LiAlSi2O6 (C2/c); ML-DFT-HSE06; electronic permittivity: 2.70
tetragonal Cu$_2$SiO$_4$ (I4$_1$/a, No. 88); ML-PBE0; electronic permittivity: 3.81
orthorhombic Ni$_2$NF (Pna2$_1$, No. 33); ML-DFT-r2SCAN; electronic permittivity: 6.30
triclinic ordered K$_{0.5}$Li$_{0.5}$Zn$_3$In$_{0.5}$Ga$_{0.5}$S$_5$ (P1, No. 1); ML-DFT-r2SCAN; electronic permittivity by r2SCAN: 4.96